We used a machine-learned model to estimate what the named method would give for every value below; these are not calculations or measurements. Some random noise has been added.

For the dopant-decorated vacancy B3SbV in diamond cubic Si (Fd-3m), estimated HSE06 gives the total binding energy (energy released on assembling the neutral cluster from isolated neutral defects) as 4.1 eV.
Estimated HSE06 | diamond-cubic Ge containing an interstitial zinc atom attached to a complex of one vacancy and one Mg on adjoining lattice sites (remark: all defects neutral) | binding energy of the added interstitial | about 3.18 eV
With the estimated r2SCAN+rVV10 functional, the film-substrate work of separation (including relaxation, with the impurity remaining on the surface where it is more stable) for Ag (111) on rutile-type OsO₂ (101) with aluminum at a coverage of 0.38 ML trapped beneath the film (remark: this method has passed no lab check, and failed one on pairs that react) works out to about 1.42 J m-2.
Q: What is the estimated HSE06 binding energy of the complex (energy released on pairing) for neutral defects for the sulfur–sulfur complex (S_O–S_i) in monoclinic Ga2O3? A: -0.1 eV.
The entry for the (Ni_Ge–Te_Ge) defect complex in diamond-cubic Ge records the estimated HSE06 pairing energy (neutral defects, > 0 is attractive) as 1.9 eV.
The estimated HSE06 value of the association energy (neutral defects, isolated defects minus complex) for La on W's site next to Sc on W's site in 2H-WS2 (P63/mmc) is about 0.68 eV.
At the estimated HSE06 level, the complex binding energy (positive = bound) for neutral pair from neutral constituents for substitutional scandium paired with the nitrogen interstitial in Si is 2.2 eV.
We consider an overlayer of Cu (111) on Ti-terminated 211 MAX-type Ti₂SC (0001) with chlorine at a coverage of 2/3 ML at the buried interface (remark: this method has passed no lab check, and failed one on pairs that react), for which the estimated r2SCAN+rVV10 relaxed work of separation (cost per unit area of detaching the film, with the impurity on the more favourable face) is about 0.8 J m-2.
Evaluating the interfacial segregation energy for gallium on the Ge sublattice at the buried interface of In-covered Ge (111) (remark: an idealized interface) with estimated r2SCAN gives about -0.08 eV.
Method: estimated HSE06; property: binding energy of the complex (neutral pair from neutral constituents, positive if bound); structure: a pair made of a vacant oxygen site and manganese on the tin site in rutile SnO$_{2}$ (No. 136); value: 2.1 eV.
The pair binding energy (energy cost of separating the pair) for neutral defects for C_i–Na_Al in θ-Al2O3 (C2/m, No. 12), according to estimated HSE06, is 4.4 eV.
The estimated r2SCAN data give the best-site segregation energy (interface minus semiconductor interior) for the NiB/Si (110) interface with substitutional zinc on the Si site (remark: an idealized interface) as -1.90 eV.
Estimated binding energy (positive if they attract) (between neutral defects) for the vacancy–Be complex (VO–BeZr) in monoclinic zirconium(IV) oxide (estimated HSE06): 6.1 eV.
Within the estimated HSE06 approximation, the E_bind (isolated defects minus complex) for neutral defects for the Cd_Si–Ta_Ge pair in zincblende SiGe (an ordered alloy) takes the value 0.75 eV.
The short answer is that the estimated r2SCAN segregation energy (negative when the best interface site is more stable than a site inside the semiconductor) for the vanadium interstitial at the interface of NiAl on Ge (110) (remark: an idealized interface) is -2.6 eV.
